Estimates only: a machine-learned model predicted what each named method would give, and no value below is a calculation or measurement. Some random noise has been added.

This section concerns substitutional La on the Si site neighboring substitutional Ru on the Si site (LaSi–RuSi) in zincblende Si0.5Ge0.5 (an ordered alloy), whose binding energy (positive if they attract) (between neutral defects) in ML-estimated hybrid DFT (HSE06) is 1.1 eV.
Turning to a complex of substitutional C on the N site and substitutional Br on the N site in 2H-AlN, the ML-estimated hybrid DFT (HSE06) Eb (neutral defects, energy released on pairing) amounts to 5.0 eV.
We consider N on a host lattice site at the junction of LaNi3 and Si (111) (remark: an idealized interface), for which the ML-estimated DFT (r2SCAN) segregation energy (best interface site versus semiconductor bulk, negative values favour pile-up) is about -2.88 eV.
We consider the 1NN complex of an adsorbed B atom with the Ta adatom in 1L MoS2, for which the ML-estimated hybrid DFT (HSE06) neutral complex binding energy is 3.04 eV.
In the ML-estimated DFT (r2SCAN) description of In substituting for Ge at the buried interface of WGe2 (MoSi2 type)-covered Ge (111) (remark: an idealized interface), the interface segregation energy (referenced to the dopant inside the semiconductor, negative if the best interface site attracts it) is -0.41 eV.
Within ML-estimated DFT (r2SCAN), the best-site segregation energy for Ta at an interstitial site located at the Si (111)/Mo3Ge (A15) boundary (remark: an idealized interface) comes to -2.6 eV.
Within the ML-estimated DFT (r2SCAN) approximation, the dopant segregation energy (best interface site relative to the semiconductor interior, negative if the interface is preferred) for an interstitial Na atom where Dy0.9Si0.1O1.55 meets SiGe (100) (remark: an idealized interface; a learned potential made the glass) takes the value -3.3 eV.
At the ML-estimated hybrid DFT (HSE06) level, the association energy for neutral pair from neutral constituents (energy released on pairing) for a pair made of an interstitial palladium atom and strontium replacing scandium in cubic scandia is about 4.56 eV.
[ML-estimated DFT (r2SCAN)] The solute segregation energy (energy with the dopant at its preferred interface site less that with it in the semiconductor) for one Bi atom in place of a host Si atom at the plane of contact between Er (hcp) and Si (111) (remark: an idealized interface) is -0.69 eV.
For a layer of TiAl (101) on a substrate of TaB (111) with a sheet density of 9.2e14 P atoms per cm² sandwiched between them (remark: this method has passed no lab check, and failed one on pairs that react), we find the ML-estimated r2SCAN+rVV10 relaxed separation work to be 2.23 J/m2.
Evaluating the pair binding energy for neutral pair from neutral constituents (energy cost of separating the pair) for a vacancy of O next to interstitial Cu in alpha-SnO (P4/nmm) with ML-estimated hybrid DFT (HSE06) gives 0.65 eV.
For reference, the ML-estimated hybrid DFT (HSE06) binding energy (neutral defects, energy cost of separating the pair) for the H_i–Bi_Si pair in zinc-blende Si0.5Ge0.5 (alloy with ordered site occupancy) is 0.3 eV.
